Machine-learning estimates (not simulated directly)

ML-HSE06 run on monoclinic Tb5Ru2O12 (C2/m, monoclinic), (1 0 0) face, from the bulk band edges (remark: 4f levels left out) finished: ionisation energy = 4.10 eV
ML-r2SCAN run on amorphous In83Hf17 oxide (remark: a learned potential made the glass) finished: static dielectric constant = 17.1
ML-r2SCAN+U run on orthorhombic MgCoLaO4 (Imma, orthorhombic) finished: effective mass of electrons = 0.89 m_e
ML-r2SCAN run on hexagonal ErHgGe (P6_3mc, hexagonal) finished: ħω_p (r²SCAN) = 2.29 eV
ML-r2SCAN+rVV10 run on Cs2SrThGe2W2O12 (P2/m) finished: formation energy from the elements = -2.53 eV per atom
ML-r2SCAN, quasi-harmonic to first order run on tetragonal TiCrC2 (I4_1/amd, tetragonal) finished: average linear CTE at room temperature (r2SCAN) = 6.9 ×10⁻⁶ K⁻¹
an ML model of a calculation of effective masses (r2SCAN on HSE06's structure, without spin-orbit coupling) run on CdCN3H6I3 (P-1) finished: ⟨mh*⟩ = 2.01 m_e
ML-HSE06 run on amorphous Si0.66Ti0.34O1.71N0.19 (remark: a learned potential made the glass) finished: predicted energy gap including band tails = 3.63 eV
ML-r2SCAN run on tetragonal K3BP2 (P4/mbm, tetragonal), K and B on each other's sites, charge: 0 finished: antisite pair formation energy (nearby sites) = 3.18 eV
ML-HSE06 run on La6CdO4(AsO4)4 (P-1) finished: static k value = 15.6
ML-r2SCAN with hybrid band edges run on amorphous Y0.7Ta0.3O1.54N0.17/GaP interface (remark: a learned potential made the glass; this method failed a lab check) finished: ΔEc (Y0.7Ta0.3O1.54N0.17 relative to GaP) = 1.09 eV
ML-r2SCAN, quasi-harmonic to first order run on orthorhombic Ba3Ge2Si (Pnma, orthorhombic) finished: average linear CTE at room temperature (r2SCAN) = 15.9 ×10⁻⁶ K⁻¹
ML-DD-r2SCANH with spin-orbit coupling run on orthorhombic RbAcCaO3 (Cmcm, orthorhombic) finished: predicted bandgap energy = 5.35 eV
ML-r2SCAN+rVV10 with HSE06 band edges run on Ag(111)/LaPO4(010) finished: Schottky barrier Φn = 3.60 eV
ML-r2SCAN+rVV10 with HSE06 band edges run on monoclinic Cs6AlAs3 (P2_1/m, monoclinic), S-on-As substitution (remark: further charges may be stable) finished: (+1/0) CTL above the VBM = 1.14 eV
ML-r2SCANh run on triclinic Cd4AgBTe2Se4 (P-1, triclinic) finished: static k value = 10.5